{"formula": "quaternary Heusler TaFeCoAl (331)", "xc": "ML-r2SCAN", "WF [eV]": 4.3}
{"formula": "Pd3PtIn2", "sg": "Cmmm", "xc": "ML-r2SCAN", "compression modulus [GPa]": 163}
{"formula": "trigonal Mg3PtCu2", "sg": "P-3m1", "xc": "ML-r2SCAN", "predicted Eg [eV]": 0.0}
{"formula": "Fm-3m NaBr(110) on Fm-3m Cu(100), fit 2", "xc": "ML-r²SCAN+rVV10", "remark": "this method failed a lab check", "W_sep [J/m2]": 0.7}
{"formula": "orthorhombic MgCoFeO4", "sg": "Imma", "case": "absolute temperature 300 K", "xc": "ML-r²SCAN+U", "monoisotopic lattice thermal conductivity [W/m·K]": 35}
{"formula": "junction between CdSe and ZnTe0.3125Se0.6875, (110) orientation, at the in-plane lattice constant of MgS0.5Se0.5", "xc": "ML-HSE06+SOC", "remark": "this method failed a lab check", "CBO (second layer relative to the first layer) [eV]": 0.8}
{"formula": "Fd-3m CoCr2O4(100) covered by F-43m ZnS(110)", "xc": "ML-r²SCAN+rVV10 with HSE06 band edges", "VBO (film relative to the substrate) [eV]": 0.2}
{"formula": "Y(0001) in contact with fluorite-type CeO2(111)", "xc": "ML-r²SCAN+rVV10 with HSE06 band edges", "Ec − EF at the interface [eV]": 0.7}
{"formula": "Pbcn FeAl3Si2(001) on I-42d AgGaSe2(101)", "xc": "ML-r²SCAN+rVV10 with HSE06 band edges", "remark": "this method failed a lab check", "Ec − EF at the interface [eV]": 0.2}
{"formula": "IrGe/H-terminated diamond(001) Schottky junction", "xc": "ML-r²SCAN with HSE06 band edges", "remark": "this method failed a lab check", "Ec − EF at the interface [eV]": 4.9}
{"formula": "monoclinic MgCoP2O7 (010)", "sg": "C2", "case": "from the bulk band edges", "xc": "ML-HSE06", "ionisation energy [eV]": 7.5}
{"formula": "monoclinic Ag2Ga2Te3S", "sg": "C2", "xc": "ML-r2SCAN", "static dielectric constant ε0": 12}
{"formula": "monoclinic Sr3Ce2ZrAs6 (111)", "sg": "C2/m", "case": "from the bulk band edges", "xc": "ML-r²SCAN+rVV10", "ionisation energy [eV]": 3.8}
{"formula": "AuAl2/InAlP2(110) Schottky junction", "xc": "ML-r2SCAN", "interface energy per unit area [J/m2]": 0.9}
{"formula": "orthorhombic Sc6ZrIn5 (001)", "sg": "Immm", "xc": "ML-RPBE", "Ead of C using RPBE [eV]": 1.0}
{"formula": "orthorhombic Mg3Ru4Si12", "sg": "Cmce", "case": "neutral missing silicon atom, Si-rich growth conditions", "xc": "ML-r2SCAN", "ΔEf [eV]": 1.1}
{"formula": "tetragonal VTaN (110)", "sg": "P4/nmm", "xc": "ML-r²SCAN+rVV10", "WF [eV]": 4.1}
{"formula": "monoclinic Ca2TaN3", "sg": "C2/c", "case": "Ca_Ta + Ta_Ca antisite pair, charge: 0", "xc": "ML-r2SCAN", "energy cost of swapping two nearby atoms [eV]": 2.6}
{"formula": "monoclinic LiGa2Al3O8 (021)", "sg": "Cm", "xc": "ML-r2SCAN", "ionisation energy [eV]": 6.8}
{"formula": "orthorhombic BaZrSe3 (121)", "sg": "Pnma", "xc": "ML-r²SCAN+rVV10", "ionisation energy [eV]": 5.5}
{"formula": "ScH2/Si(111) Schottky junction, with S segregated at the interface", "xc": "ML-r²SCAN with HSE06 band edges", "remark": "this method failed a lab check", "Ec − EF at the interface [eV]": 0.3}
{"formula": "P63/mmc MgMoN2(10-12) on Immm CsS(101), fit 2", "xc": "ML-r²SCAN+rVV10 with HSE06 band edges", "VBO (film relative to the substrate) [eV]": 1.7}
{"formula": "Ti13C12Bi", "sg": "P3m1", "xc": "ML-r2SCAN", "formation energy from the elements [eV per atom]": -0.9}
{"formula": "junction between GaP and Ga0.6875In0.3125As, (001) orientation, at the in-plane lattice constant of InAs", "xc": "ML-HSE06+SOC", "remark": "this method failed a lab check", "VBO (first layer relative to the second layer) [eV]": -0.1}
{"formula": "cubic ordered Zn0.5Cd0.5S", "sg": "F-43m", "case": "interstitial hydrogen atom, Δμ at the growth limit of lowest defect ΔHf", "xc": "ML-r²SCAN+rVV10 with HSE06 band edges", "remark": "further charges may be stable", "ΔHf (EF = E_VBM + Eg/2) [eV]": 1.5}
{"formula": "trigonal K4Sn3Te6Mo6Pt4", "sg": "P3m1", "xc": "ML-r²SCAN+rVV10", "G [GPa]": 23}
{"formula": "Fm-3m AgCl(100) covered by R-3m KSmS2(10-14)", "xc": "ML-r²SCAN+rVV10 with HSE06 band edges", "remark": "4f levels left out", "VBO (film relative to the substrate) [eV]": 0.0}
{"formula": "Ba0.62Zr0.38Ox glass", "xc": "ML-r²SCAN with HSE06's shift", "remark": "a learned potential made the glass; this method failed a lab check", "predicted Tauc optical gap [eV]": 4.8}
{"formula": "I4/mmm MoSi2(101)/R3c BiFeO3(11-20)", "xc": "ML-r²SCAN+rVV10 with HSE06 band edges", "remark": "this method failed a lab check", "Ec − EF at the interface [eV]": 1.0}
{"formula": "tetragonal Au4Hg2Cd3", "sg": "I4/mmm", "case": "neutral missing gold atom, Au-rich growth conditions", "xc": "ML-r2SCAN", "ΔEf [eV]": 0.3}
{"formula": "triclinic RbLi2NbO4", "sg": "P1", "xc": "ML-r2SCAN", "average electron effective mass [mₑ]": 0.9}
{"formula": "R-3m PtCoO2(0001) on Fm-3m Rb2Te(110)", "xc": "ML-r²SCAN+rVV10", "remark": "this method failed a lab check", "W_sep [J/m2]": 1.8}